Predictions of a model fitted to DFT (not first-principles results)

crystal	symmetry	case	method	remark	result
Fm-3m RbF(100) on P21/c As2Se3(010)	-	-	ML-r²SCAN+rVV10 with HSE06 band edges	-	valence band offset ΔE<sub>v</sub> (positive if lower in As<sub>2</sub>Se<sub>3</sub>) -2.2 eV
Hf3Ti2Al	Cmmm	-	ML-DFT (r2SCAN)	-	heat of formation -0.1 eV per atom
InPaO<sub>4</sub>	C2/c	-	ML-DFT (r2SCAN)	-	predicted electronic band gap 3.2 eV
Bi2CuO4	C2/m	(001) surface, from the bulk band edges	ML-hybrid DFT (HSE06)	-	ionization potential 5.9 eV
CuTe<sub>3</sub>(11-26) surface	R-3m	-	ML-r²SCAN+rVV10	-	WF 4.8 eV
HfMg<sub>3</sub>SeS<sub>4</sub>	P4<sub>1</sub>22	-	ML-r²SCAN+rVV10	-	isotropic average of the lattice thermal conductivity tensor at 300 K without isotopic disorder (phonon Boltzmann equation, r2SCAN meta-GGA) 5 W/m-K
ZnSe/In0.375Al0.625As0.375P0.625 on GaAs(001)	-	-	ML-HSE06+SOC	this method failed a lab check	conduction band offset ΔE<sub>c</sub> (positive if lower in ZnSe) 0.1 eV
Pd (palladium)	-	dilute Rh impurity	ML-DFT (r2SCAN)	-	E<sub>sol</sub> relative to the pure solute element 0.2 eV
Te<sub>6</sub>H<sub>12</sub>MgO<sub>14</sub>P<sub>2</sub>	P-1	-	ML-r²SCAN and r²SCAN+rVV10	-	high-frequency relative permittivity 3.9
Ir<sub>3</sub>W on a HfSiO<sub>4</sub> substrate	-	-	ML-DFT (r2SCAN)	a learned potential made the glass; this method failed a lab check	effective workfunction Φ<sub>eff</sub> 4.9 eV
CaHf<sub>0.75</sub>Sn<sub>0.25</sub>O<sub>3</sub>/PbTiO<sub>3</sub> heterojunction, (001) orientation, at the in-plane lattice constant of Ba<sub>0.5</sub>Sr<sub>0.5</sub>Zr<sub>0.25</sub>Ge<sub>0.75</sub>O<sub>3</sub>	-	-	an ML model of a dielectric-dependent hybrid+SOC	this method failed a lab check	conduction band offset ΔE<sub>c</sub> (positive if lower in CaHf<sub>0.75</sub>Sn<sub>0.25</sub>O<sub>3</sub>) -2.7 eV
Cu3MoO6	C2/m	-	ML-hybrid DFT (HSE06)	-	high-frequency relative permittivity 4.9